Properties predicted by machine learning for possibly hypothetical materials (not simulated directly).

A lithium-on-vanadium antisite defect in KLi₂VS₄ (No. 121) was studied in ML-r2SCAN+rVV10 with HSE06 band edges (remark: further charges may be stable), where its (+1/0) donor level above the valence band equals 1.02 eV.
A vacancy on the cesium sublattice in Cs₂CuP (No. 63) was studied in ML-r2SCAN with HSE06 band edges (remark: further charges may be stable), where its (+1/0) donor level above the valence band equals 0.08 eV.
A silicon-on-sulfur antisite defect in RbSmSiS₄ (No. 19) was studied in ML-HSE06 (remark: further charges may be stable; 4f levels left out), where its (+1/0) donor level above the valence band equals 1.89 eV.
A vacancy on the sulfur sublattice in Rb₂SiTeSeS (No. 12) was studied in ML-HSE06 (remark: further charges may be stable), where its (+1/0) donor level above the valence band equals 0.54 eV.